BiTiPSe6 in No. 149 was studied in ML-r2SCAN, where its largest piezoelectric shear constant d equals 24.4 pC/N.
TaNb4InC8 in P3m1 was studied in ML-r2SCAN, where its volume-normalised absorption cross-section of a small spherical particle in water over 400–700 nm equals 12.4 μm²/μm³.
Within ML-r2SCAN, Ba2Mg5Au4 in No. 12 is found to have a reflectivity at 633 nm of 70.0 %.
Within ML-r²SCAN+U, Ni3Cr10O18 in No. 147 is found to have an elastic anisotropy index Aᵁ of 0.114.
Zr8V2In4BC2 in No. 11 was studied in ML-r2SCAN, where its maximum plasma frequency equals 2.25 eV.
Within ML-r2SCAN, Nb3Pt in No. 127 is found to have a cell volume per atom of 17.2 Å3/atom.
Rb2PdCl2F2 in No. 65 was studied in ML-r²SCAN+rVV10, where its hole effective mass along [001] equals 3.8 m_0.
Within ML-r²SCAN+rVV10 and r²SCAN, AgSrAl2S4 in I-42m is found to have a highest polar longitudinal optical phonon frequency of 482 cm^-1.